Estimated by a model fitted to DFT

Task: estimate the ML-HSE06 result for the 1NN complex of Fe at an interstitial site with substitutional Ba on the Hf site in monoclinic HfO2 (P21/c) (remark: shallow levels aren't counted).
Answer: (0/-1) level measured from the valence band maximum 2.95 eV